Surrogate-model predictions

2H-WS2, complex of C on the S site and Ti on the W site (C_S–Ti_W) | ML-HSE06 (remark: shallow levels aren't counted) | (0/−) charge transition level above the VBM: 0.26 eV
GaP, complex of Be on the Ga site and I on the P site (Be_Ga–I_P) | ML-HSE06 (remark: shallow levels aren't counted) | (+/−) charge transition level above the VBM: 2.17 eV
GaN, complex of Na on the Ga site and Sb on the Ga site (Na_Ga–Sb_Ga) | ML-estimated HSE06 (remark: shallow levels aren't counted) | (+/0) charge transition level above the VBM: 0.47 eV
o-HfO2 (space group Pca2_1), complex of Ag on the Hf site and Mn on the Hf site (Ag_Hf–Mn_Hf) | ML-estimated HSE06 (remark: shallow levels aren't counted) | (5−/6−) charge transition level above the VBM: 5.35 eV
4H-SiC, complex of a Si antisite on the C site and Zn on the Si site (Si_C–Zn_Si) | ML-predicted HSE06 (remark: shallow levels aren't counted) | (+/0) charge transition level above the VBM: 0.7 eV
alpha-Al2O3, complex of Cu on the Al site and Hf on the Al site (Cu_Al–Hf_Al) | ML-predicted HSE06 (remark: shallow levels aren't counted) | (−/2−) charge transition level above the VBM: 7.68 eV
zinc-blende CdTe (space group F-43m), Nb on Cd's site next to interstitial vanadium (V, which isn't a vacancy) | surrogate HSE06 (remark: shallow levels aren't counted) | (3+/2+) charge transition level above the VBM: 0.09 eV
Si, complex of C at an interstitial site and Co at an interstitial site (C_i–Co_i) | ML-estimated HSE06 (remark: shallow levels aren't counted) | (+/0) charge transition level above the VBM: 0.53 eV
beta-Si3N4, complex of Al on the Si site and Sc on the Si site (Al_Si–Sc_Si) | ML-predicted HSE06 (remark: shallow levels aren't counted) | (−/2−) charge transition level above the VBM: 1.56 eV
Ge, complex of substitutional Zn and substitutional Zn (Zn_Ge–Zn_Ge) | estimated HSE06 (remark: shallow levels aren't counted) | (3−/4−) charge transition level above the VBM: 0.7 eV
β-Ga2O3 (space group C2/m), In on Ga's site next to Mo on Ga's site | surrogate HSE06 (remark: shallow levels aren't counted) | (+/0) charge transition level above the VBM: 3.14 eV
zinc-blende SiGe (space group F-43m), Au on Ge's site next to Ga on Si's site, an ordered alloy | ML-estimated HSE06 (remark: shallow levels aren't counted) | (0/−) charge transition level above the VBM: 0.39 eV
BN (space group F-43m), complex of Si on the N site and Cu at an interstitial site (Si_N–Cu_i) | estimated HSE06 (remark: shallow levels aren't counted) | (+/0) charge transition level above the VBM: 2.13 eV
zinc-blende GaSb (space group F-43m), Ga on Sb's site next to interstitial Mn | ML-HSE06 (remark: shallow levels aren't counted) | (+/0) charge transition level above the VBM: 0.14 eV
wurtzite AlN (space group P63mc), Li on Al's site next to interstitial Al | estimated HSE06 (remark: shallow levels aren't counted) | (2+/+) charge transition level above the VBM: 0.9 eV
rhombohedral LaAlO3 (space group R-3c), complex of H at an interstitial site and Na at an interstitial site (H_i–Na_i) | ML-HSE06 (remark: shallow levels aren't counted) | (2+/0) charge transition level above the VBM: 4.07 eV
MgO (space group Fm-3m), As on O's site next to Ga on Mg's site | ML-estimated HSE06 (remark: shallow levels aren't counted) | (0/2−) charge transition level above the VBM: 6.09 eV
C (space group Fd-3m), complex of substitutional Bi and H at an interstitial site (Bi_C–H_i) | estimated HSE06 (remark: shallow levels aren't counted) | (−/2−) charge transition level above the VBM: 5.15 eV
sphalerite (ZnS), complex of Mn on the Zn site and O on the S site (Mn_Zn–O_S) | surrogate HSE06 (remark: shallow levels aren't counted) | (0/−) charge transition level above the VBM: 2.6 eV
ZnO, complex of F on the O site and a Zn interstitial (F_O–Zn_i) | ML-HSE06 (remark: shallow levels aren't counted) | (3+/+) charge transition level above the VBM: 2.13 eV
C-type Y2O3, complex of Ag on the Y site and Cu at an interstitial site (Ag_Y–Cu_i) | estimated HSE06 (remark: shallow levels aren't counted) | (2+/+) charge transition level above the VBM: 0.58 eV
HfSiO4 (space group I4_1/amd), complex of La on the Hf site and W on the Si site (La_Hf–W_Si) | surrogate HSE06 (remark: shallow levels aren't counted) | (−/2−) charge transition level above the VBM: 6.31 eV
CuAu-I ordered In0.5Ga0.5As, complex of Sn on the Ga site and H at an interstitial site (Sn_Ga–H_i), ordered alloy | ML-predicted HSE06 (remark: shallow levels aren't counted) | (2+/0) charge transition level above the VBM: 0.46 eV
ceria (CeO2) (space group Fm-3m), complex of Sc on the Ce site and Zn on the Ce site (Sc_Ce–Zn_Ce) | estimated HSE06 (remark: shallow levels aren't counted) | (−/3−) charge transition level above the VBM: 1.32 eV